Estimated by a model fitted to DFT

Q: What does ML-estimated hybrid DFT (HSE06) give for Fe_Hf–V_O in ferroelectric orthorhombic HfO₂ (remark: shallow levels aren't counted)?
A: The ε(0/−) − Ev is 4.33 eV.